Surrogate-model predictions (not simulated directly)

ML-HSE06 run on a-(Y2O3)0.425(Al2O3)0.345(SiO2)0.23 (remark: a learned potential made the glass) finished: estimated energy gap including band tails = 5.3 eV
ML-HSE06 run on amorphous Al76Ta15Si5Ti4 oxide (remark: a learned potential made the glass) finished: estimated energy gap including band tails = 4.8 eV